Machine-learning estimates, not calculations

We ran estimated r²SCAN on interstitial Cl diffusion in bulk 2H-WS$_{2}$ (No. 194) (q=-1) and found that its migration barrier is 0.99 eV.
We ran ML-estimated r²SCAN on Ni migration by the vacancy mechanism in Ge (Fd-3m) (diamond-cubic, on Ge's site, paired with a vacancy of Ge, charge +1) and found that its migration barrier is 0.83 eV.
When interstitial Cu diffusion in α-quartz SiO$_{2}$ (No. 154) (q=+2) is calculated with ML-estimated HSE, the migration barrier is 0.14 eV.
We ran ML-estimated r²SCAN on interstitial W diffusion in rutile GeO$_{2}$ (No. 136) (q=+1) and found that its migration barrier is 1.65 eV.
When Be migration by the vacancy mechanism in CdTe (F-43m) (zinc-blende, on Cd's site, paired with a vacancy of Cd, charge -2) is calculated with ML-estimated HSE, the migration barrier is 1.66 eV.
We ran estimated r²SCAN on N-vacancy-assisted migration of N-site Se in wurtzite AlN (No. 186) (q=-2) and found that its migration barrier is 5.05 eV.
When interstitial Ge diffusion in rock-salt MgO (No. 225) (q=+4) is calculated with ML-predicted r²SCAN, the migration barrier is 2.44 eV.
When interstitial Cr diffusion in orthorhombic YF$_{3}$ (No. 62) (q=+1) is calculated with estimated r²SCAN, the migration barrier is 1.29 eV.
We ran ML-r²SCAN on Cu migration by the interstitial mechanism in ZnSe (F-43m) (zinc-blende, charge +2) and found that its migration barrier is 0.34 eV.
We ran ML-HSE on interstitial Sn diffusion in orthorhombic Si$_{2}$N$_{2}$O (No. 36) (q=+2) and found that its migration barrier is 0.86 eV.
We ran ML-estimated r²SCAN on interstitial Pt diffusion in zinc-blende ZnS (No. 216) (q=+2) and found that its migration barrier is 0.93 eV.
When interstitial Ga diffusion in corundum Al$_{2}$O$_{3}$ (No. 167) (q=-1) is calculated with surrogate HSE, the migration barrier is 1.93 eV.
We ran estimated r²SCAN on S migration by the vacancy mechanism in SnO (P4/nmm) (tetragonal, on O's site, paired with a vacancy of O, charge 0) and found that its migration barrier is 1.95 eV.
When interstitial Sn diffusion in 4H-SiC (No. 186) (q=+4) is calculated with ML-predicted r²SCAN, the migration barrier is 3.15 eV.
We ran ML-predicted r²SCAN on vanadium migration by the interstitial mechanism in GaSb (F-43m) (zinc-blende, charge +1) and found that its migration barrier is 0.83 eV.
When Ni migration by the interstitial mechanism in LaAlO3 (R-3c) (rhombohedral, charge 0) is calculated with ML-predicted r²SCAN, the migration barrier is 1.17 eV.
When interstitial Mo diffusion in zinc-blende GaP (No. 216) (q=+4) is calculated with estimated r²SCAN, the migration barrier is 1.93 eV.
When interstitial O diffusion in wurtzite GaN (No. 186) (q=-2) is calculated with ML-predicted r²SCAN, the migration barrier is 1.71 eV.
We ran estimated r²SCAN on Nb migration by the vacancy mechanism in Ir (Fm-3m) (fcc, on Ir's site, paired with a vacancy of Ir) and found that its migration barrier is 2.46 eV.
We ran ML-estimated r²SCAN on Re migration by the vacancy mechanism in La2O3 (P-3m1) (hexagonal, on La's site, paired with a vacancy of La, charge +1) and found that its migration barrier is 2.2 eV.
When Mn migration by the interstitial mechanism in LiTaO3 (R3c) (rhombohedral, charge +2) is calculated with ML-estimated r²SCAN, the migration barrier is 1.97 eV.
When Re migration by the interstitial mechanism in ZnO (P63mc) (wurtzite, charge +3) is calculated with ML-estimated HSE, the migration barrier is 1.34 eV.
We ran surrogate r²SCAN on Zr-vacancy-assisted migration of Zr-site Cd in monoclinic ZrO$_{2}$ (No. 14) (q=-6) and found that its migration barrier is 2.17 eV.
We ran estimated r²SCAN on interstitial Sb diffusion in zircon-type ZrSiO$_{4}$ (No. 141) (q=-1) and found that its migration barrier is 0.52 eV.
We ran estimated r²SCAN on Hf-vacancy-assisted migration of Hf-site Y in polar orthorhombic HfO$_{2}$ (No. 29) (q=-5) and found that its migration barrier is 2.87 eV.
When Sc-vacancy-assisted migration of Sc-site Cd in bixbyite Sc$_{2}$O$_{3}$ (No. 206) (q=-4) is calculated with estimated r²SCAN, the migration barrier is 2.32 eV.
When Si migration by the interstitial mechanism in WSe2 (P63/mmc) (bulk 2H, charge +2) is calculated with ML-predicted r²SCAN, the migration barrier is 1.33 eV.
When interstitial vanadium diffusion in rutile SnO$_{2}$ (No. 136) (q=+5) is calculated with ML-estimated r²SCAN, the migration barrier is 0.67 eV.
When Pt-vacancy-assisted migration of Pt-site In in fcc Pt (No. 225) is calculated with ML-r²SCAN, the migration barrier is 1.64 eV.
When interstitial N diffusion in wurtzite BeO (No. 186) (q=+3) is calculated with ML-estimated HSE, the migration barrier is 2.45 eV.
When interstitial Ni diffusion in diamond-cubic C (No. 227) (q=+2) is calculated with ML-predicted r²SCAN, the migration barrier is 1.05 eV.
We ran ML-predicted r²SCAN on Ti-vacancy-assisted migration of Ti-site Zn in anatase TiO$_{2}$ (No. 141) (q=-6) and found that its migration barrier is 2.06 eV.